Si₃P₄ (#215), Al substitutional on Si, defect formation energy minimized over growth conditions
functional: ML-r2SCAN with HSE06 band edges
remark: further charges may be stable
formation energy with Fermi level in mid gap: 0.8 eV

interface of Al₀.₈₁₂₅Ga₀.₁₈₇₅As₀.₈₇₅Sb₀.₁₂₅ with InGaP (56.25% In) grown on GaP(001)
functional: ML-HSE06 + spin-orbit coupling
remark: this method failed a lab check
electron barrier from the first layer into the second: 0.3 eV

SrSiN₂ (#15), N monovacancy
functional: ML-DD-RSH-CAM
remark: further charges may be stable
transition level above valence band (0/-1): 4.0 eV

Ti₂Ga in contact with CdSe (0001)
functional: ML-DFT (r2SCAN)
interface energy: -0.1 J/m²

Pb₃Ge₂O₆ (#166)
functional: ML-r2SCAN+rVV10
bulk modulus: 44 GPa

Au₂Co₃Ga (#26)
functional: ML-DFT (r2SCAN)
estimated band gap: 0.0 eV

Sc8As3Te4S (R-3m)
functional: ML-DFT (r2SCAN)
formation energy: -1.6 eV per atom

V(110) on Si-ended La2SiO5(010) (X1 oxyorthosilicate structure)
functional: ML-r2SCAN+rVV10 with HSE06 band edges
electron barrier: 1.7 eV

HfSnO₄ (#7)
functional: ML-DFT (r2SCAN)
hole mass: 4 m_e

amorphous Ta77B23 at 2.072 g/cm³
functional: ML-r2SCAN+rVV10
remark: a learned potential made the glass
formation energy: 0.0 eV/atom

Na2CaZrTe4 (P2/m)
functional: ML-r2SCAN+rVV10
mean electron effective mass: 0.5 electron masses

Li₂RuC₃ (#164)
functional: ML-DFT (r2SCAN)
shear modulus: 62 GPa

amorphous SiO₂/HfO₂ with a dipole layer of Pm oxide
functional: ML-DFT (r2SCAN)
remark: a learned potential made the glass; this method failed a lab check; the HfO2 is largely crystalline
threshold shift: -0.55 V

RbAlSiO₄ (#33), Mn substitutional on Al
functional: ML-hybrid DFT (HSE06)
remark: further charges may be stable
transition level above valence band (+1/0): 1.4 eV

Ta₅NbAu₂N₅ (#194)
functional: ML-DFT (PBEsol)
resistivity at 300 K: 40 μΩ cm

Ni₂Mg₂Sc₇ (#44)
functional: ML-DFT (r2SCAN)
formation energy: -0.1 eV per atom

RbPt₂S₃ (#166), As substitutional on S
functional: ML-r2SCAN with HSE06 band edges
remark: further charges may be stable
transition level above valence band (0/-1): 1.1 eV

Na₂CuO₂ (#36), (130) surface
functional: ML-r2SCAN+U
surface energy: 0.6 J/m²

MgZn3Se4 (I-42m), Mg and Zn on each other's sites, charge: 0
functional: ML-DFT (r2SCAN)
energy to exchange two nearby atoms: 0.0 eV

ordered Ga₀.₇₅Al₀.₂₅Se (#156), In substitutional on Ga
functional: ML-hybrid DFT (HSE06)
remark: further charges may be stable
transition level above valence band (+1/0): 0.0 eV

HgZnSe2 (P-4m2)
functional: ML-r2SCAN+rVV10, quasi-harmonic to first order
mean linear thermal expansion at 300 K by r2SCAN: 5 10⁻⁶/K

HfSiO₄ (#141), Nb substitutional on Hf, defect formation energy minimized over growth conditions
functional: ML-r2SCAN with HSE06 band edges
remark: further charges may be stable
formation energy with Fermi level in mid gap: 1.0 eV

monolayer PtSe₂ in contact with Sn (101)
functional: ML-r2SCAN+rVV10 with HSE06 band edges
remark: this method failed a lab check
electron barrier: 0.7 eV

Li₂ZnCd₂Sn₂Se₆ (#108)
functional: ML-r2SCAN+rVV10
mean electron effective mass: 0.3 electron masses